Estimates for ideal, clean interfaces

P4/mmm PdHg(111) on P213 FeSi(110) by ML-estimated r²SCAN+rVV10 (remark: this method failed a lab check: work of separation) → work of separation (WoS) 2.89 J/m^2
Fd-3m Si(100) on P4/nmm LaCuOS(102) by ML-estimated r²SCAN+rVV10 → work of separation (WoS) 1.34 J/m^2
CaCN$_2$(11-20) covered by GaAs(110) by ML-estimated r²SCAN+rVV10 → work of separation (WoS) 0.81 J/m^2
MnBi(10-10) covered by TbTe(100) by ML-estimated r²SCAN+rVV10 → work of separation (WoS) 0.85 J/m^2